Estimates for ideal, clean interfaces

1. Nb-terminated Nb<sub>2</sub>AlC(0001) with a Cd(0001) overlayer: ML-estimated r2SCAN+rVV10 (remark: this method has passed no lab check, and failed one on pairs that react) reversible work per unit area to separate the interface into two free surfaces 3.26 J m⁻²
2. Fm-3m Ag(100) on Pnma Sr2Sn(100): ML-estimated r2SCAN+rVV10 (remark: this method failed a lab check: work of separation) work per unit area to separate the interface into two free surfaces 1.27 J m⁻²
3. cubic C(100) deposited on α-CdP<sub>2</sub>(010): ML-estimated r2SCAN+rVV10 work per unit area to separate the interface into two free surfaces 2.39 J m⁻²
4. cubic SrHg(110) deposited on hexagonal LiPd(0001): ML-estimated r2SCAN+rVV10 work per unit area to separate the interface into two free surfaces 2.4 J m⁻²
5. rhombohedral Ti<sub>8</sub>C<sub>5</sub>(01-15) deposited on bcc Na(111): ML-estimated r2SCAN+rVV10 work per unit area to separate the interface into two free surfaces 1.14 J m⁻²
6. V-terminated SrVO<sub>3</sub>(001) with a K(110) overlayer: ML-estimated r2SCAN+rVV10 (remark: this method has passed no lab check, and failed one on pairs that react) reversible work per unit area to separate the interface into two free surfaces 1.16 J m⁻²
7. orthorhombic Ni<sub>3</sub>B(001) deposited on orthorhombic Pd<sub>7</sub>Se<sub>4</sub>(110): ML-estimated r2SCAN+rVV10 work per unit area to separate the interface into two free surfaces 3.37 J m⁻²
8. cubic SrTl(100) deposited on bcc W(110): ML-estimated r2SCAN+rVV10 work per unit area to separate the interface into two free surfaces 2.6 J m⁻²
9. orthorhombic Na<sub>2</sub>S<sub>5</sub>(110) deposited on cubic BaZrO<sub>3</sub>(110): ML-estimated r2SCAN+rVV10 work per unit area to separate the interface into two free surfaces 0.7 J m⁻²
10. hexagonal LaCu<sub>2</sub>(0001) deposited on tetragonal Tb<sub>2</sub>O<sub>2</sub>Te(101): ML-estimated r2SCAN+rVV10 (remark: this method failed a lab check: work of separation) work per unit area to separate the interface into two free surfaces 1.63 J m⁻²
11. cubic YN(100) deposited on rhombohedral CdCN<sub>2</sub>(01-12): ML-estimated r2SCAN+rVV10 work per unit area to separate the interface into two free surfaces 1.05 J m⁻²
12. tetragonal Zr<sub>2</sub>Ni(110) deposited on cubic HfW<sub>2</sub>(111): ML-estimated r2SCAN+rVV10 work per unit area to separate the interface into two free surfaces 5.66 J m⁻²
13. Fm-3m K2Pt(111) on R-3m Ca2AsI(0001): ML-estimated r2SCAN+rVV10 work per unit area to separate the interface into two free surfaces 0.26 J m⁻²
14. R-3m PdCoO2(01-12) on Fm-3m BaSe(100): ML-estimated r2SCAN+rVV10 (remark: this method failed a lab check: work of separation) work per unit area to separate the interface into two free surfaces 0.77 J m⁻²
15. orthorhombic antiperovskite Ba<sub>3</sub>GeO(010) deposited on cubic BaO(100): ML-estimated r2SCAN+rVV10 work per unit area to separate the interface into two free surfaces 0.68 J m⁻²
16. cubic HfRu(100) deposited on cubic ThN(111): ML-estimated r2SCAN+rVV10 work per unit area to separate the interface into two free surfaces 5.04 J m⁻²